Estimates, from a fitted model

For each compound: ML-estimated Debye θ [K]; ML-estimated volume per atom [Å^3]; ML-estimated thermal conductivity λ [W/(m K)]; ML-estimated melting point [K]; ML-estimated formation energy [eV/atom]
Ca9 O9 Sn4 | 370 18.7 13 1612 -2.51
Co3 Ge1 N1 | 370 10.6 8 1238 -0.16
Ag3 C4 Ta1 | 270 14.4 14 1358 0.40
Ru4 Sb12 Y1 | 270 23 2.3 1395 -0.33
Na5 Te3 | 200 30 1.3 1133 -1.01
Re0.81Mo0.19 | 360 14.9 27 2855 0.02
Ca1 Fe4 Ga8 | 360 15.3 9 1223 -0.28
P4/mbm Hf2NiB2Os5 | 370 13.1 14 2397 -0.50
Ge1 Sc1 Si1 | 460 17.3 34 1471 -0.61
Y3Pt4 | 220 20 11 1874 -1.17
Bi3 Sc1 | 130 28 16 898 -0.40
Co1 Sc1 Sn1 | 360 18.1 4.5 1522 -0.56
Pr0.05Y0.95Pt2B | 260 15.9 3.3 1823 -0.92
Sn0.91Co0.09O2 | 530 11.7 28 1934 -1.91
LaAl2Re2 | 260 19.0 9 1900 -0.29
Ca1 Nd1 O4 Sr1 | 410 15.5 1.9 2096 -3.31